Estimates from a network trained on simulations for real and hypothetical materials (not simulated directly)

Calculations on CaZr$_{4}$(VO$_{4}$)$_{6}$ (#148) with ML-r²SCAN yield a clamped-ion dielectric permittivity ε(∞) of 3.78. With ML-r²SCAN, we obtain for CaSn$_{3}$O$_{4}$ (#190) a r2SCAN electronic dielectric constant of 6.02. With ML-r2SCAN+U and HSE06, we obtain for Na4Sc3CrO8 (R-3m) a clamped-ion dielectric permittivity ε(∞) of 3.47. Calculations on CeScS$_{3}$ (#62) with ML-r2SCAN and HSE06 yield a clamped-ion dielectric permittivity ε(∞) of 6.65.